ML estimates for real and hypothetical materials (not first-principles results).

ML-r²SCAN run on Th8Po7Se (space group Pmm2) finished: lowest volume plasmon energy E_p = 14.3 eV
ML-r²SCAN run on Cd2TeO5 (space group C2/c) finished: Ranganathan–Ostoja-Starzewski anisotropy index = 1.43
ML-r²SCAN run on SrPtF6 (space group P-31c) finished: estimated volume deformation potential of the band gap a_V = -0.10 eV
ML-r2SCAN+U run on CrTaMoO6 (space group P42nm) finished: splitting between the top valence band and the next same-spin band = 0.008 eV
ML-r²SCAN run on TiWGe2Sb2 (space group P4mm) finished: CIELAB lightness = 78.0
ML-r2SCAN+rVV10 run on Y7ZnInSb4 (space group Cmcm) finished: max. plasma freq. = 2.39 eV
ML-r2SCAN+U shifted to the HSE06 gap run on Mg3Al2FeO6 (space group C2/m) finished: birefringence Δn at 589 nm = 0.053
ML-r2SCAN+rVV10 with HSE06 band edges run on NaCl (100) (Fm-3m)/NaBr (100) (Fm-3m) interface finished: CBM of NaCl relative to NaBr = 0.44 eV
ML-r2SCAN+rVV10 shifted to the HSE06 gap run on In6IBr5 (space group C2/m) finished: 589 nm absorption coefficient due to k-conserving transitions = 4.9 per μm
ML-r2SCAN+rVV10 run on K2CuCl4 (space group Cmce), at 300 K finished: κ-weighted median phonon relaxation time = 3.07 ps
ML-r2SCAN+U shifted to the HSE06 gap run on CsBa2PuO6 (space group P21/c) finished: birefringence Δn at 589 nm = 0.026
ML-r2SCAN + SOC run on C16H12N2NiO8S4 (space group P-1) finished: spin splitting Δ_CB = 0.0 meV
ML-r²SCAN run on In5S (space group Cmmm) finished: optical absorption per unit volume of a small spherical particle in water between 700 and 1350 nm = 2.90 μm²/μm³
ML-r²SCAN run on CoSnTa3O10 (space group P4_2nm) finished: net magnetic moment μ = 0.000 μ_B/atom
ML-r2SCAN+rVV10 run on C4H3CuI2N2 (space group C2) finished: elastic stiffness constant C13 = 11 GPa
ML-r²SCAN run on Mg15Sc9MnCo2 (space group C2/m) finished: electronic DOS at the Fermi energy = 0.570 per eV per atom